# Properties predicted by machine learning for materials that may not exist

Interstitial iridium (Ir$_\text{i}$) diffusion in Zn$_5$IrY$_6$ in Cmmm (path: the easiest) was studied in ML-r²SCAN on a learned potential's paths, where its migration barrier equals 0.80 eV.